# A fitted model's guesses for possibly hypothetical materials (not calculations)

Task: estimate the ML-r²SCAN+rVV10 result for the single-layer ZrS3/Cu(110) interface.
Answer: unrelaxed work of separation 1.98 J/m²

Task: estimate the ML-r²SCAN+rVV10 result for the single-layer SnS2/PdTe2 interface.
Answer: unrelaxed work of separation 0.24 J/m²